Machine-learning estimates for possibly hypothetical materials (not first-principles results).

ML-r²SCAN+rVV10 with HSE06 band edges gives the trigonal Cs2PtC2(10-10)/cubic indium arsenide (110) interface a barrier height for holes going from the film to the substrate of 1.03 eV.